Estimated by a model fitted to DFT

## 4H-SiC (P63mc), Ge on Si's site next to interstitial Fe
ML-predicted hybrid DFT (HSE06) results
complex binding energy (positive means attraction) for Fermi energy at mid-gap: -0.06 eV

## monoclinic hafnium oxide (P21/c, #14), Li-for-Hf substitution adjacent to N at an interstitial site (Li(Hf)–N(i))
estimated hybrid DFT (HSE06) results
complex binding energy (positive means attraction) for Li(Hf)[3-] + N(i)[+] → (Li(Hf)-N(i))[2-]: 2.16 eV